ML estimates for materials that may not exist (not simulated directly).

Task: estimate the ML-r2SCAN result for a (001)-oriented surface of Y11N12 (#2).
Answer: adsorption energy E_ads of F at the r2SCAN level -1.0 eV

Task: estimate the ML-r2SCAN result for the (21-30) surface of BaCuSi (P63/mmc).
Answer: surface formation energy 0.7 J/m2

Q: What does ML-r²SCAN+rVV10 give for cubic CsBr(110) on top of orthorhombic Zn2SnO4(100) [spinel (110)] (remark: this method failed a lab check)?
A: The work of separation W_sep is 0.7 J/m2.

Task: estimate the ML-r²SCAN with HSE06 band edges result for Gd3Si5/N-terminated diamond(111) (remark: this method failed a lab check; 4f levels left out).
Answer: n-type SBH 1.8 eV

Q: What does ML-r²SCAN+rVV10 give for Nb0.46Ti0.21Al0.2Ge0.13O2.13 glass (remark: a learned potential made the glass)?
A: The Young's modulus is 87 GPa.

Task: estimate the ML-r2SCAN result for a neutral vanadium vacancy (Vac_V) in V2TcOs (#225) (vanadium chemical potential at its upper limit).
Answer: E_f 2.8 eV

Q: What does ML-r²SCAN+rVV10 give for KNpH2Cl8 (#2)?
A: The conduction-band effective mass is 19 m0.

Task: estimate the ML-HSE06 result for Ra6MgRu2O12 (#12).
Answer: high-frequency dielectric constant ε_∞ 4.8

Task: estimate the ML-r²SCAN+rVV10 result for CdAl2GeN4 (Pmn21) (temperature: 300).
Answer: Tr(κ_L)/3 of the isotopically pure material at room temperature (BTE, r2SCAN functional) 49 W m⁻¹ K⁻¹

Q: What does ML-r²SCAN with HSE06 band edges give for a substitutional gallium impurity at the titanium site (GaTi) in TiO2 (#60) (growth conditions most conducive to defect formation) (remark: further charges may be stable)?
A: The formation energy with the Fermi level at midgap is 0.5 eV.

Task: estimate the ML-r²SCAN+rVV10 result for a (110)-oriented surface of HfSnTe3 (#62).
Answer: surface formation energy 0.2 J/m2

Task: estimate the ML-r2SCAN result for PdP3O9 (#9).
Answer: B_0 52 GPa